ML-r2SCAN predicts that HoFe2GaAu (space group Cm) has a reflectance at 450 nm of 50.6 %.